A fitted model's guesses for materials that may not exist.

Calculations on Sr4As2PS (P2/m) with ML-r2SCAN+rVV10 yield an absorptive part of the interband relative permittivity at 1.25 eV of 1.32.
Calculations on SbCdPSe (No. 166) with ML-r2SCAN+rVV10 shifted to the HSE06 gap yield a long-wavelength limit of the optical refractive index n∞ of 3.59.
Calculations on TiHfCuS4 (No. 74) with ML-r²SCAN yield a localized surface plasmon resonance quality factor −ε1/ε2 at 633 nm of 0.00.
Calculations on amorphous indium tin gallium aluminum oxide (Sn/(In+Sn+Ga+Al) = 0.26, Ga/(In+Sn+Ga+Al) = 0.15, Al/(In+Sn+Ga+Al) = 0.06) with ML-r2SCAN+rVV10 (remark: a learned potential made the glass) yield a mean coordination of the cations of 5.51.